Surrogate-model predictions for known or invented materials (not first-principles results):

ML-DFT (r2SCAN) gives tetragonal Pr2PtO4 [I4/mmm] an atomic volume of 14.7 Å³ per atom.